Learned estimates of DFT results for real and hypothetical materials (not simulated directly).

ML-r2SCAN+rVV10 with HSE06 band edges run on Pm-3m CuAu3 (110) deposited on Pnnm FeSe2 (101) (remark: this method failed a lab check) finished: φBn = 1.09 eV